Approximate values: calculated results with some random noise added.

Approximate DFT (r2SCAN) E(impurity at interface) − E(impurity in bulk Si) for substitutional Pb on Ge or Si sites at the Ge/Si(110) interface (1.59 x 10^14 cm^-2): -0.05 eV.
The predicted conduction band lineup (second layer measured from the first layer) for the In0.4375Al0.0625Ga0.5As0.5P0.5–In0.1875Al0.8125As0.25P0.625Sb0.125 heterointerface (substrate: GaAs(110)), using approximate HSE06 with spin–orbit coupling, is 0.05 eV.
In the approximate hybrid DFT (HSE06) description of N on C's site next to interstitial H in 4H-SiC (P63mc), the binding energy of the complex (neutral pair from neutral constituents, positive = bound) is 2.35 eV.
The approximate DFT (r2SCAN) number for the E(impurity at interface) − E(impurity in bulk Si) of Te replacing Ge or Si at the interface between Si0.5Ge0.5 and the Si(110) substrate (0.6 x 10^14 cm^-2) (remark: the alloy is an ordered stand-in) is -0.02 eV.
Turning to P migration by the interstitial mechanism in YOF (R-3m, rhombohedral, charge +5) (remark: r2SCAN's barrier changed by -0.77 eV from the smaller supercell to the larger, so it may not be converged in the cell's size; In r2SCAN another form that isn't compact lies up to 0.1 eV below the one that the barrier counts from; In r2SCAN the search met a form with two or more host atoms on other elements' sites, 4.0 eV under the path's top; The r2SCAN search in 96 sites also met a path whose top is at only about 1.8 eV; The lowest form's or the saddle's largest moves, in the smaller cell and then in HSE06, add up to over 0.8 Å, so HSE06's value is less sure), the approximate DFT (r2SCAN) ΔEm for migration in the (0 0 1) plane amounts to 2.6 eV.
Property: lowest obtained energy ΔE_min at 4.46 Å defect spacing and charge +1, measured from the closest-pair configuration; system: F on O's site next to Ti on Hf's site in HfO2 (Pca21); approximate DFT (r2SCAN) value: 0.1 eV.
In this work, the GB segregation energy E_seg per defect for a Σ19(331) grain boundary in Ir with P in hole 1 at the approximate r2SCAN (VASP, on a learned potential's structure, coarse mesh) level is -1.75 eV.
[approximate HSE06 with spin–orbit coupling] The electron barrier height shift for Sb in a void of the film (site 1, with 3 Ti and 5 Ge as neighbours) at a contact of amorphous Ti0.50Ge0.50 on Ge, sample 1 is 0.06 eV.
Evaluating the valence band lineup (film measured from the substrate) for loellingite FeAs2(101) on a tetragonal AgLaOS(001) substrate with approximate r2SCAN+rVV10 with HSE06 band edges gives about -0.57 eV.
The metastable charge-state transition level (4+/3+) under the CBM for Cl on O's site next to Si on Zr's site in monoclinic ZrO2 (P21/c) (remark: the host may rearrange around Cl_O–Si_Zr(+3)), according to approximate hybrid DFT (HSE06), is about 5.32 eV.
Based on approximate HSE06 with spin–orbit coupling, the valence band lineup (first layer measured from the second layer) for the AlxGa1−xN (x = 0.125)–AlxGa1−xN (x = 0.625) heterointerface (substrate: GaN(0001)) (remark: this method failed a lab check: barrier for holes) is estimated at about 0.19 eV.
Result for the Al0.5Ga0.5As/GaAs(001) heterostructure with an interfacial As atom replaced by C (0.78 x 10^14 cm^-2), approximate DFT (r2SCAN) level, interface segregation energy with respect to a bulk-like site in GaAs: -0.2 eV.
Within approximate r2SCAN (VASP, relaxed, k points: 3), the electron barrier height shift for the P_Si defect with 4 Ti and 3 Si in its coordination shell at site 6 in plane 1 of the Si/a-Ti0.50Si0.50 junction (wide sample 4) comes to 0.08 eV.
In the approximate PBE0 description of Be on Ga's site next to C on O's site in beta-Ga2O3 (C2/m) (remark: the host may rearrange around C_O(+2)), the binding energy of the complex (Be_Ga[-] + C_O[2+] ⇌ (Be_Ga–C_O)[+], positive = bound) is about 1.15 eV.
In this work, the charge-state transition level (-/2-) referenced to the VBM for a Si–vacancy defect pair (Si_Al–Vac_La) in rhombohedral LaAlO3 at the approximate PBE0 level is about 0.98 eV.
With exchange and correlation described by approximate DFT (r2SCAN), the charge-state transition level (2-/3-) referenced to the VBM for a vacancy–Li defect pair (Vac_Ge–Li_i) in Ge (remark: the atom fills the vacancy) is 0.22 eV.
Approximate hybrid DFT (HSE06) metastable charge-state transition level (-/2-) under the CBM for a N–Cu defect pair (N_O–Cu_i) in α-quartz SiO2 (#154) (remark: the host may rearrange around N_O–Cu_i(-2)): 1.44 eV.
